Estimates, from a fitted model

Columns: ML-estimated room-temperature resistivity [μΩ cm]; ML-estimated atomic volume [Å³]
Cs1 S4 V2 (Fd-3m) is 567 23.3
ZrRu0.9Sc0.1 is 17.7 17.64
CuOs2 is 17.4 13.55
Ge1 Ru1 Y1 is 132 18.50
S1 Ti4 V2 is 142 15.29
B2 Fe5 Sn1 is 124 11.05
Co2 Fe9 Pb1 Pt3 Yb2 is 58 14.76
B2 Os3 Y1 is 111 13.38